ML-r2SCAN shifted to the HSE06 gap predicts that ordered CsBa0.5Sr0.5F3 in Pm-3m, cubic has an Abbe no. of 83.

ML-r2SCAN+rVV10 shifted to the HSE06 gap gives actinium oxybromide in P4/nmm, tetragonal an Abbe no. of 39.5.

ML-r2SCAN shifted to the HSE06 gap gives HgMnF4 in I41md, tetragonal an Abbe no. of 21.6.

ML-r2SCAN+rVV10 shifted to the HSE06 gap predicts that Na3NbSeO3 in R3m has an Abbe no. of 20.9.

ML-r2SCAN+rVV10 shifted to the HSE06 gap gives C2H3BF4LiO in P21/c, monoclinic an Abbe no. of 87.

ML-r2SCAN shifted to the HSE06 gap predicts that bismuth orthoniobate in Pmn21, orthorhombic has an Abbe no. of 22.2.

ML-r2SCAN+rVV10 shifted to the HSE06 gap predicts that C7H6Cl3NO in P212121, orthorhombic has an Abbe no. of 30.0.

ML-r2SCAN+rVV10 shifted to the HSE06 gap gives C5H10Br2O6 in P21, monoclinic an Abbe no. of 50.6.

ML-r2SCAN+rVV10 shifted to the HSE06 gap predicts that C3H8BrNO2 in P-1, triclinic has an Abbe no. of 46.0.

ML-r2SCAN+U shifted to the HSE06 gap predicts that ordered Cs0.5Na0.5NbSeO6 in P-1, triclinic has an Abbe no. of 29.2.

ML-r2SCAN shifted to the HSE06 gap+SOC predicts that K3BaBi(P2O7)2 in P21 has an Abbe no. of 44.3.

ML-r2SCAN+rVV10 shifted to the HSE06 gap predicts that Ag3(AsF6)Br2 in C2/m, monoclinic has an Abbe no. of 28.4.

ML-r2SCAN+rVV10 shifted to the HSE06 gap predicts that C13H15ClO7 in P1, triclinic has an Abbe no. of 27.0.

ML-r2SCAN+rVV10 shifted to the HSE06 gap gives C12H26Br2N2O2 in P-1, triclinic an Abbe no. of 54.3.

ML-r2SCAN shifted to the HSE06 gap predicts that Ge2Si5H2 in Pm, monoclinic has an Abbe no. of 7.5.

ML-r2SCAN+U+rVV10 shifted to the HSE06 gap gives CdFeH4 in I-4, tetragonal an Abbe no. of 11.8.